Estimated by a model fitted to DFT

P212121 BaGeO3(001)/I41/amd HfSiO4(110) by estimated r2SCAN+rVV10 -> work of separation (WoS) 0.87 J/m2